Machine-learning estimates, not calculations

Interstitial Ta in charge state +2 in bixbyite Sc2O3 was studied in estimated r2SCAN, where its migration barrier equals 2.33 eV. P interstitial, q = +1 in GaN (wurtzite) was studied in surrogate HSE06, where its kinetic barrier to long-range diffusion equals 1.34 eV. Within ML-predicted HSE06, I(O) diffusing via V(O) in charge state +1 in wurtzite BeO is found to have a migration barrier of 5.23 eV. Within ML-predicted r2SCAN, Cr interstitial with charge 0 in Ge (diamond-cubic) is found to have a migration barrier of 0.52 eV. Hf_i^0 in In0.5Ga0.5As, with In and Ga in alternate (001) planes (the real alloy is mostly random) was studied in surrogate HSE06, where its migration energy equals 1.18 eV. Within ML-predicted HSE06, In hopping via vacancies in HfO2 (P21/c) (monoclinic, on Hf's site, paired with a vacancy of Hf, charge -5) is found to have a migration barrier of 2.49 eV. P interstitial carrying total charge +1 in 3C-SiC was studied in surrogate r2SCAN, where its migration barrier equals 1.86 eV. I_P bound to a nearest-neighbour P vacancy [+3] in zinc-blende InP was studied in ML-estimated r2SCAN, where its rate-limiting migration barrier equals 2.44 eV.